Neural-network predictions for possibly hypothetical materials:

| crystal | symmetry | case | theory | remark | result |
|---|---|---|---|---|---|
| CuInSnS4 | I-4 | at 300 K | ML-r2SCAN meta-GGA | - | phonon thermal diffusivity 3.8 mm²/s |
| C6H2NF5 | Cc | - | ML-r2SCAN+rVV10 | - | mass-specific isochoric heat capacity at 298 K 1.0 kJ/(kg K) |
| LiPr14Mn6 | P-3m1 | - | ML-r2SCAN meta-GGA | 4f moments left out | J_s 0.00 T |
| zinc diarsenide | P43212 | O atom occupying an As lattice site | ML-r2SCAN with HSE06 band edges | further charges may be stable | (0/−1) thermodynamic transition level below the conduction band edge 0.8 eV |
| HfTa2P | Cmcm | - | ML-r2SCAN meta-GGA | - | Im ε_inter at ħω = 0.75 eV 35 |
| Mg2HoTaO6 | P21/c | - | ML-r2SCAN meta-GGA | - | second-order elastic constant C13 102 GPa |
| Gd2ZrB2O8 | Pbcn | - | ML-r2SCAN meta-GGA | - | mass-specific isochoric heat capacity at 298 K 0.39 kJ/(kg K) |
| Sc4Pd4Os5 | I4/m | - | ML-r2SCAN meta-GGA | - | real relative permittivity (n² − k²) at 633 nm 1 |
| Ga16Fe9Co9Sn4 | I4mm | - | ML-r2SCAN meta-GGA | - | reflectance at 450 nm 47 % |
| C14H15ReN2OPd | P-1 | - | ML-r2SCAN+rVV10 | - | atomization energy per atom 5.0 eV atom⁻¹ |
| Pt5AuTe4 | C2/m | - | ML-r2SCAN+rVV10 | - | fraction of incident sunlight absorbed by an opaque specimen 37 % |
| SrZr4Ta4Ni4 | P2/m | - | ML-r2SCAN meta-GGA | - | g(E_F) 0.8 per eV per atom |
| PbCu(SeO4)(OH)2 | P21/m | - | ML-r2SCAN+rVV10 | - | second-order elastic constant C11 79 GPa |
| BaSi on top of diamond(110) | - | - | ML-r2SCAN with HSE06 band edges | this method failed a lab check | hole injection barrier 1.5 eV |
| K2BaNpF8 | I-4m2 | - | ML-r2SCAN meta-GGA | - | estimated minimum vertical gap between the valence and conduction bands 1.8 eV |
| ZnCl2(010) on orthorhombic CsPbBr3(010) | - | - | ML-r2SCAN+rVV10 | - | interface dipole 0.9 eV |
| CsTaTi2GeO9 | C2/c | - | ML-r2SCAN meta-GGA | - | shear-wave speed c_s 3.1 km s⁻¹ |
| silver(I) disulfate | P-1 | - | ML-r2SCAN meta-GGA | - | atomization energy per atom 3.9 eV atom⁻¹ |
| RhCrP2Te6 | C2 | - | ML-r2SCAN+rVV10 | - | energy distance to the next-lowest conduction band with the same spin orientation 0.1 eV |
| Cs3BaSr2Br9 | P-3m1 | - | ML-r2SCAN+rVV10 | - | maximum ω_LO(Γ) 201 cm-1 |
| interface of Hg0.375Cd0.625S0.0625Se0.9375 with ZnSeTe (81.25% Te) (substrate: Ge(110)) | - | - | ML-HSE06 + spin-orbit coupling | - | estimated band gap E_g of Hg0.375Cd0.625S0.0625Se0.9375 0.7 eV |
| ScMgZrZn | P4mm | - | ML-r2SCAN meta-GGA | - | g(E_F) 0.60 per eV per atom |
| YTiAu4 | P4/mmm | - | ML-r2SCAN meta-GGA | - | lowest-energy plasmon 11 eV |
| CaRu2Ge2 | P4/nmm | - | ML-r2SCAN meta-GGA | - | Im ε_inter at ħω = 0.75 eV 47 |